About these data: all values are estimated by a machine-learned model of the named method and are neither calculated nor measured. Some random noise has been added.

For Ag on Ge's site next to interstitial Zr in zinc-blende SiGe (F-43m, an ordered alloy), we find the ML-estimated hybrid DFT (HSE06) E_bind (positive means attraction) for neutral pair from neutral constituents to be 2.3 eV.
Entry for the vacancy-dopant cluster Ge4V in elemental silicon: ML-estimated hybrid DFT (HSE06) total association energy (energy released when the vacancy and all dopants come together, all species neutral) = about 1.7 eV.
Result for a defect pair of boron on the germanium site and arsenic on the silicon site in zincblende Si₀.₅Ge₀.₅ (ordered alloy phase), ML-estimated hybrid DFT (HSE06) level, pairing energy (neutral pair from neutral constituents, positive = bound): 1.6 eV.
The binding energy of the complex (neutral pair from neutral constituents, positive if bound) that ML-estimated hybrid DFT (HSE06) assigns to a defect pair of substitutional P on the Ge site and substitutional Ta on the Ge site (PGe–TaGe) in zinc-blende Si$_{0.5}$Ge$_{0.5}$ (F-43m, cubic, an ordered alloy) is about 0.5 eV.
For Nb at an interstitial site attached to a cluster of one C substituted next to a vacancy in Si, the neutral-interstitial binding energy expected from ML-estimated hybrid DFT (HSE06) is about 4.0 eV.
The short answer is that the ML-estimated hybrid DFT (HSE06) E_bind (energy released on pairing) for neutral defects for a Sb–Na defect pair (Sb_Ge–Na_i) in zincblende SiGe (F-43m, an ordered alloy) is -0.26 eV.
For the binding energy (neutral defects, > 0 is attractive) for the Au_Ge-B_Ge associate in zinc blende Si0.5Ge0.5 (ordered mixed crystal), the ML-estimated hybrid DFT (HSE06) value is 0.3 eV.
The table lists the ML-estimated hybrid DFT (HSE06) binding energy (positive = bound) for neutral pair from neutral constituents for S(Si)-Zr(Si) in diamond cubic silicon as 1.7 eV.
Checked the ML-estimated hybrid DFT (HSE06) binding energy Eb for neutral defects (energy released on pairing) for the complex formed by a carbon-for-silicon substitution and an interstitial tantalum atom in zinc-blende SiGe (chemically ordered alloy) and got about 0.28 eV.
Turning to the zirconium–phosphorus complex (Zr_{Ge}–P_{Si}) in zinc-blende SiGe (an ordered alloy), the ML-estimated hybrid DFT (HSE06) binding energy E_b (neutral defects, positive = bound) amounts to 1.6 eV.
In this work, the binding energy of the complex (neutral pair from neutral constituents, > 0 is attractive) for a pair made of a vacant germanium site and beryllium on the silicon site in zinc-blende Si<sub>0.5</sub>Ge<sub>0.5</sub> (ordered alloy) at the ML-estimated hybrid DFT (HSE06) level is 1.0 eV.
For F at the Ge position next to Nb at the Si position (F_Ge–Nb_Si) in zinc-blende SiGe (ordered arrangement of the alloy atoms), the ML-estimated hybrid DFT (HSE06) complex binding energy for neutral defects (isolated defects minus complex) is 2.4 eV.
If you need the binding energy of the added interstitial for the defect in diamond cubic Si (Fd-3m) made by adding a single Cr interstitial to a single Sn2V defect (remark: all defects neutral), ML-estimated hybrid DFT (HSE06) gives 2.4 eV.
Using ML-estimated hybrid DFT (HSE06), we find that the binding energy of the added interstitial for the defect in Si made by adding a single vanadium interstitial to a cluster of three Sb substituted next to a vacancy (remark: all defects neutral) is 1.9 eV.
